Approximate values from a learned model (not calculations).

With ML-r2SCAN+rVV10, we obtain for the (010) facet of (SeF6)(F2) (space group C2/m, no. 12) a specific surface energy of 0.08 J/m2.

With ML-r2SCAN, we obtain for Na2MgCdAl2P4 (space group I-4, no. 82) a predicted E_gap of 2.03 eV.

With ML-r2SCAN+rVV10, we obtain for the ThUGe2 (101) surface (space group Pnma, no. 62) a specific surface energy of 1.47 J/m2.

Calculations on Cd5TeSe4 (space group I-4) with ML-DD-r2SCANH with spin-orbit coupling yield a predicted E_gap of 1.61 eV.

With ML-r2SCAN, we obtain for Li2HfTeO6 (space group R-3, no. 148) a high-frequency dielectric constant of 3.80.

With ML-r2SCAN, we obtain for Ir in the Al matrix (T = 800 K) a free energy of grain boundary segregation of -0.62 eV.

With ML-r2SCAN, we obtain for SrGaAl (space group P4/nmm, no. 129) a modulus of rigidity (G) of 31.8 GPa.

With ML-DD-RSH-CAM, we obtain for Sn replacing In (Sn_In) in Ag2InGaTe4 (space group I-4, no. 82) (remark: further charges may be stable) a (+1/0) donor level above the valence band of 1.05 eV.

Calculations on a neutral Ce vacancy in Ce2AsIr3O7 (space group Pnma) (Ce-rich) with ML-r2SCAN+U yield an energy of formation of 7.24 eV.

Calculations on the (100) surface of SnCuGeTe3 (space group P21/c) with ML-r2SCAN+rVV10 yield an ionization energy of 4.68 eV.

Calculations on the I3Ca2BiO6 (103) surface (space group Fddd, no. 70) (from the bulk band edges) with ML-r2SCAN yield an ionization energy of 5.60 eV.

With ML-r2SCAN+rVV10, we obtain for amorphous Zn31W30Al22Sn17 oxide (remark: a learned potential made the glass) a Young modulus of 77 GPa.

With ML-HSE06 with spin–orbit coupling, we obtain for the Al0.5625Ga0.4375As0.625P0.375/GaN interface, pseudomorphic on AlAs0.125P0.875(110) (remark: this method failed a lab check) a conduction band offset of GaN with respect to Al0.5625Ga0.4375As0.625P0.375 of -0.08 eV.

With ML-r2SCAN, we obtain for the metallic rhodium (10-10) surface (space group P63/mmc, no. 194) a specific surface energy of 2.36 J/m2.

Calculations on NaTaGa4S12 (space group Cc, no. 9) with ML-r2SCAN and r2SCAN+rVV10 yield a high-frequency dielectric constant of 5.28.

Calculations on Sc4InGeC2 (space group P-6m2) with ML-r2SCAN yield an unscreened plasma frequency of 4.31 eV.

With ML-r2SCAN+rVV10, we obtain for a face-centered cubic Al(110)/cubic GaP(100) junction (remark: this method failed a lab check) a work of interfacial separation of 1.71 J/m2.

With ML-r2SCAN+rVV10 with HSE06 band edges, we obtain for Pm-3m MgPd(110) on I-43d Bi4Si3O12(110), fit 2 (remark: this method failed a lab check) a φBn of 1.87 eV.

Calculations on the TaSb3O8 (100) surface (space group P-1, no. 2) with ML-r2SCAN+rVV10 yield an ionization energy of 5.96 eV.

With ML-r2SCAN with HSE06 band edges, we obtain for the N vacancy (V_N) in C16H14CdN2O6 (space group C2/c, no. 15) (defect formation energy minimized over growth conditions) (remark: further charges may be stable) a formation energy for EF in the middle of the band gap of 1.84 eV.

Calculations on Mo replacing Co (Mo_Co) in Y2CoMnO6 (space group P4/n, no. 85) with ML-HSE06 (remark: further charges may be stable) yield a (+1/0) donor level above the valence band of 2.07 eV.

Calculations on CaAg8Sn4 (space group I4/mmm, no. 139) with ML-r2SCAN yield a predicted E_gap of 0.00 eV.

Calculations on a monoclinic As2Te3(100)/rhombohedral RbHoSe2(10-14) junction with ML-r2SCAN+rVV10 (remark: this method failed a lab check) yield a work of interfacial separation of 0.29 J/m2.

Calculations on Mg5Ga (space group Cmmm, no. 65) with ML-r2SCAN yield a ΔEf of -0.03 eV/atom.